Estimated by a model fitted to DFT

When the Ta<sub>2</sub>Ni(211)/Si(111) interface is calculated with surrogate r²SCAN+rVV10 (remark: this method failed a lab check: work of separation), the separation work is 4.44 J/m². We ran surrogate r²SCAN+rVV10 on P-6m2 NbN(10-11) on P-62m SrP(10-10) (remark: this method failed a lab check: work of separation) and found that its separation work is 2.4 J/m². When the YZn(110)/LaCuOS(102) interface is calculated with surrogate r²SCAN+rVV10 (remark: this method failed a lab check: work of separation), the separation work is 1.57 J/m². When the RuAl(110)/Ru<sub>2</sub>B<sub>3</sub>(10-10) interface is calculated with surrogate r²SCAN+rVV10, the separation work is 5.03 J/m². When the NdGa<sub>2</sub>(10-12)/HfSi<sub>2</sub>(010) interface is calculated with surrogate r²SCAN+rVV10, the separation work is 2.66 J/m². When the TiRe(100)/Ni<sub>3</sub>Si(100) interface is calculated with surrogate r²SCAN+rVV10, the separation work is 5.35 J/m². We ran surrogate r²SCAN+rVV10 on Im-3m Nb(100) on Pnma Sr2Si(100) (remark: this method failed a lab check: work of separation) and found that its separation work is 1.54 J/m². When the In(001)/RuGa<sub>2</sub>(001) interface is calculated with surrogate r²SCAN+rVV10 (remark: this method failed a lab check: work of separation), the separation work is 2.01 J/m².